| Compound | Symmetry | Case | Theory | Remark | Result |
|---|---|---|---|---|---|
| hexagonal ScPt₂Al(101̄6) surface | P6₃/mmc, no. 194 | - | ML-r2SCAN | - | E_surf 1.7 J/m^2 |
| tetragonal BaNiSe₂(114) surface | P4̄m2, no. 115 | - | ML-r2SCAN | - | valence band maximum below the vacuum level 4.2 eV |
| monoclinic Hg₃As₄O₈ | P2/c, no. 13 | Cl substitutional on O (ClO) | ML-r2SCAN with HSE06 band edges | further charges may be stable | (1+/0) defect level above the top of the valence band 2.1 eV |
| Ga2GeTe | I-42d | (116) surface, from the bulk band edges | ML-r2SCAN | - | valence band maximum below the vacuum level 4.8 eV |
| monoclinic SrLaMgSbO₆(010) surface | Pc, no. 7 | - | ML-r2SCAN | - | valence band maximum below the vacuum level 6.1 eV |
| amorphous 29.5Nb₂O₅·48.5SiO₂·22B₂O₃ | - | - | ML-r2SCAN+rVV10 | a learned potential made the glass | formation energy -2.8 eV per atom |
| trigonal SrMg₅Bi₄ | P3̄m1, no. 164 | 300 K | ML-r2SCAN+rVV10 | - | lattice contribution to thermal conductivity in the isotopically pure limit 1.3 W/(m K) |
| trigonal Zr₁₀Ga₆Bi | P3̄1m, no. 162 | Ga_Zr–Zr_Ga double antisite, charge: 0 | ML-r2SCAN | - | energy cost of swapping two nearby atoms 2.2 eV |
| tetragonal ErCu₂Si₂(110) surface | I4/mmm, no. 139 | - | ML-r2SCAN | - | E_ad of Cl using r²SCAN -2.1 eV |
| a-Al₂O₃ covered by Cr₃Ni | - | - | ML-r2SCAN | a learned potential made the glass | unrelaxed work of adhesion 2.1 J/m^2 |
| LaI3 | R-3 | (10-11) surface, from the bulk band edges | ML-HSE06 | - | valence band maximum below the vacuum level 7.3 eV |
| Mn3Si5 | P-4n2 | (301) surface | ML-PBEsol | - | vacuum work function 4.6 eV |
| Si–a-La₀.₈Ga₀.₂O₁.₅ interface | - | - | ML-r2SCAN with hybrid band edges | a learned potential made the glass; this method failed a lab check | conduction band step from Si to La₀.₈Ga₀.₂O₁.₅ 1.7 eV |
| amorphous 41TiO₂·30HfO₂·29ZrO₂ | - | - | ML-r2SCAN with HSE06's shift | a learned potential made the glass; this method failed a lab check | estimated E_g (Tauc) 4.3 eV |
| amorphous 73ZnO·17TeO₂·10ZrO₂ | - | - | ML-r2SCAN+rVV10 | a learned potential made the glass | density 5.6 g/cm3 |
| crystalline Cr3Nb on amorphous ZrO2 | - | - | ML-r2SCAN | a learned potential made the glass; this method failed a lab check | Φ_m,eff 3.8 eV |
| tetragonal Mn₂CoIr | P4/mmm, no. 123 | - | ML-r2SCAN | - | estimated bandgap 0.0 eV |
| amorphous La52Ga48 oxynitride with 8% N | - | - | ML-HSE06 | a learned potential made the glass | estimated E_gap (incl. tail states) 4.1 eV |
| NbIr (101) contact on AlN (101̄0) | - | - | ML-r2SCAN+rVV10 with HSE06 band edges | this method failed a lab check | electron Schottky barrier 2.8 eV |
| monoclinic Ca₂Ni₂Si | C2/c, no. 15 | - | ML-HSE06 | - | estimated bandgap 0.0 eV |
| amorphous Mg₅Se₉₅ | - | - | ML-r2SCAN | a learned potential made the glass | total dielectric constant (electronic + ionic) 9 |
| monoclinic YCoF₅ | C2/c, no. 15 | - | ML-r2SCAN+U and HSE06 | - | static dielectric constant κ 7 |
| tetragonal Cu₂ZnSiTe₄ | I4̄2m, no. 121 | P substitutional on Si (PSi) | ML-r2SCAN with HSE06 band edges | further charges may be stable | (1+/0) defect level above the top of the valence band 0.4 eV |
| ZrGe₂ contact to O-terminated diamond (001) | - | - | ML-r2SCAN | - | interfacial energy -4.4 J/m^2 |